Estimates from a network trained on simulations for known or invented materials (not simulated directly)

- monolayer Sb2Te3 on PdTe2: ML-r2SCAN+rVV10 rigid work of separation 0.32 J m-2
- AgMg2GaS4 (I-42m), (110) facet: ML-r2SCAN+rVV10 surface energy 0.72 J m-2
- Hg6CrO12 (R-3), neutral Hg vacancy, Hg-rich: ML-r²SCAN defect formation enthalpy ΔH_f 2.43 eV
- Bi3O2S3 (I4/mmm), point defect N_O: ML-HSE06 (remark: further charges may be stable) (+/0) donor level above the valence band 0.02 eV
- melt-quenched amorphous Al0.37Ta0.23Mg0.22Si0.18O1.71: ML-r²SCAN (remark: a learned potential made the glass) per-atom formation energy -3.01 eV per atom
- tin monoxide monolayer/titanium(0001): ML-r2SCAN+rVV10 rigid work of separation 1.74 J m-2
- Fm-3m PbTe(110) on P42/mmc PtS(110): ML-r2SCAN+rVV10 (remark: this method failed a lab check) work of separation 1.07 J m-2
- CrNb2Se6 (P42/mnm): ML-r²SCAN formation energy per atom -0.85 eV per atom
- Zr5Co21Sb7Pt (Pm-3m): ML-r²SCAN bulk modulus B 164 GPa
- In3AlSb4 (P-43m): ML-HSE06 ε_∞ 12.4
- Rb3CaMg2F9 (P-3m1): ML-HSE06 predicted electronic band gap 9.34 eV
- BaTeS3 (Pnma), point defect V_S[0], S-rich: ML-r²SCAN defect formation enthalpy ΔH_f 0.94 eV
- Zr6C5 (P3112), zirconium diffusion via vacancies, path: the easiest: ML-r2SCAN on a learned potential's paths migration energy barrier 3.77 eV
- Ca2Mg6VPO10 (R3m), (11-20) facet: ML-r2SCAN+U+rVV10 ionization potential (IP) 3.09 eV
- C18H20N4O6 (P-1): ML-r2SCAN+rVV10 (remark: without LO-TO splitting) ω_max(Γ) 3263 1/cm
- AlMo(BO3)2 (Pnn2), Mo and Al on each other's sites, charge: 0: ML-r2SCAN+U ΔE for site exchange of a nearby atom pair 0.74 eV
- Ti2MgAl (Fm-3m): ML-GGA-PBEsol electron-phonon resistivity at 300 K 42.9 uOhm cm
- melt-quenched amorphous Ge16Sb11Te73: ML-r2SCAN with HSE06's shift (remark: a learned potential made the glass; this method failed a lab check) predicted optical band gap (Tauc) 0.55 eV
- Nb2Te12PdRh2Au (Pm): ML-r²SCAN shear modulus μ 20.3 GPa
- β-Al0.25Ga1.75O3–β-Ga2O3 heterointerface on a (010) β-Al0.75In0.5Ga0.75O3 substrate: an ML model of a dielectric-dependent hybrid with spin–orbit coupling (remark: this method failed a lab check) conduction band step from the first layer to the second layer -0.22 eV
- CdMn2UO6 (R3): ML-r2SCAN+U and HSE06 low-frequency dielectric constant 17.1
- Sc8IrCu2 (C2/m): ML-r²SCAN predicted electronic band gap 0.00 eV
- GaAs0.3125Sb0.6875–indium phosphide heterointerface on a (001) In0.5Al0.5As0.0625P0.9375 substrate: ML-HSE06 with spin–orbit coupling (remark: this method failed a lab check) valence band step from the second layer to the first layer 1.13 eV
- LiBaNpO5 (C2/c): ML-r²SCAN CBM effective mass 18.5 m_e